Estimates for ideal, clean interfaces

Task: estimate the ML-r2SCAN+rVV10 result for a dinickel boride (110)/Zr3GeO8(001) junction (remark: this method failed a lab check: work of separation).
Answer: W_sep 1.7 J/m²

Task: estimate the ML-r2SCAN+rVV10 result for an iron platinum (101)/palladium(111) junction.
Answer: W_sep 4.28 J/m²

Task: estimate the ML-r2SCAN+rVV10 result for a LaPd3(111)/neodymium hexaboride (111) junction.
Answer: W_sep 2.72 J/m²

Task: estimate the ML-r2SCAN+rVV10 result for a tungsten disilicide (110)/beryllium fluoride (10-11) junction (remark: this method failed a lab check: work of separation).
Answer: W_sep 0.75 J/m²

Q: What does ML-r2SCAN+rVV10 give for Pm-3m ZrRu(110) on P-3m1 MgI2(0001) (remark: this method failed a lab check: work of separation)?
A: The W_sep is 0.43 J/m².

Task: estimate the ML-r2SCAN+rVV10 result for Im-3 CoSb3(110) on F-43m CdTe(110).
Answer: W_sep 0.85 J/m²

Q: What does ML-r2SCAN+rVV10 give for a tetragonal molybdenum dioxide (101)/iron(110) junction?
A: The W_sep is 2.79 J/m².

Q: What does ML-r2SCAN+rVV10 give for Ibam Na3AgO2(110) on Ima2 Sr2In2O5(100)?
A: The W_sep is 1.98 J/m².

Q: What does ML-r2SCAN+rVV10 give for a niobium disilicide (10-10)/cubic zinc sulfide (110) junction (remark: this method failed a lab check: work of separation)?
A: The W_sep is 1.32 J/m².

Q: What does ML-r2SCAN+rVV10 give for a cadmium(0001)/erbium(10-10) junction?
A: The W_sep is 1.96 J/m².

Task: estimate the ML-r2SCAN+rVV10 result for a copper(100)/manganese phosphorus trisulfide (001) junction (remark: this method failed a lab check: work of separation).
Answer: W_sep 0.77 J/m²

Q: What does ML-r2SCAN+rVV10 give for a Ta3Al2C(110)/rubidium hexachloroplatinate (110) junction (remark: this method failed a lab check: work of separation)?
A: The W_sep is 1.39 J/m².

Task: estimate the ML-r2SCAN+rVV10 result for a tantalum dioxide (100)/SrAu2O4(110) junction (remark: this method failed a lab check: work of separation).
Answer: W_sep 3.03 J/m²

Task: estimate the ML-r2SCAN+rVV10 result for R-3m Ca2Pt3O8(0001) on Immm Na2PtO2(011).
Answer: W_sep 1.47 J/m²

Q: What does ML-r2SCAN+rVV10 give for R-3m Sr2NI(0001) on P-421m BaS3(101)?
A: The W_sep is 0.31 J/m².

Q: What does ML-r2SCAN+rVV10 give for a nickel nitride (0001)/magnesium germanium phosphide (110) junction (remark: this method failed a lab check: work of separation)?
A: The W_sep is 2.88 J/m².

Q: What does ML-r2SCAN+rVV10 give for a Pt2Ge3(100)/Ta5B6(010) junction?
A: The W_sep is 4.01 J/m².

Task: estimate the ML-r2SCAN+rVV10 result for an iridium(110)/SiGe(110) junction (remark: this method failed a lab check: work of separation).
Answer: W_sep 4.87 J/m²

Task: estimate the ML-r2SCAN+rVV10 result for a hexagonal yttrium disilicide (11-20)/Ti2GaN(0001) junction.
Answer: W_sep 3.28 J/m²

Q: What does ML-r2SCAN+rVV10 give for a Co2AlSi2(0001)/manganese(II) fluoride (110) junction (remark: this method failed a lab check: work of separation)?
A: The W_sep is 0.78 J/m².

Task: estimate the ML-r2SCAN+rVV10 result for P63/mmc Co(10-10) on Pnma NiSi(111).
Answer: W_sep 4.16 J/m²

Task: estimate the ML-r2SCAN+rVV10 result for Pm-3m TiRe(110) on I41/amd Sn(100).
Answer: W_sep 3.51 J/m²

Task: estimate the ML-r2SCAN+rVV10 result for a Ru5Si3(010)/Ti2AlC(0001) junction.
Answer: W_sep 5.07 J/m²

Task: estimate the ML-r2SCAN+rVV10 result for a hafnium ditelluride (0001)/CaAg(010) junction.
Answer: W_sep 1.03 J/m²

Q: What does ML-r2SCAN+rVV10 give for Tl(0001) on BiOCl(001) (matlockite structure) (remark: this method failed a lab check: a work of adhesion's change between two substrates)?
A: The W_sep is 0.42 J/m².

Task: estimate the ML-r2SCAN+rVV10 result for an iridium(111)/indium phosphide (111)B junction (remark: this method failed a lab check: work of separation).
Answer: W_sep 3.4 J/m²

Task: estimate the ML-r2SCAN+rVV10 result for cerium(111) in contact with B-type pentoxide-type niobium pentoxide (110) (remark: this method failed a lab check: a work of adhesion's change between two substrates).
Answer: W_sep 2.66 J/m²

Task: estimate the ML-r2SCAN+rVV10 result for Fm-3m Tl2PtCl6(111) on C2/c Lu2SiO5(10-1).
Answer: W_sep 0.53 J/m²

Task: estimate the ML-r2SCAN+rVV10 result for P63/mmc AlTi4N3(0001) on Pm-3n Nb3Pt(111).
Answer: W_sep 4.36 J/m²

Q: What does ML-r2SCAN+rVV10 give for a silver(111)/MgAl2Se4(0001) junction (remark: this method failed a lab check: work of separation)?
A: The W_sep is 0.45 J/m².

Q: What does ML-r2SCAN+rVV10 give for a dimolybdenum nitride (101)/rubidium azide (001) junction (remark: this method failed a lab check: work of separation)?
A: The W_sep is 1.02 J/m².

Task: estimate the ML-r2SCAN+rVV10 result for a niobium(100)/lithium antimonide (100) junction (remark: this method failed a lab check: work of separation).
Answer: W_sep 1.44 J/m²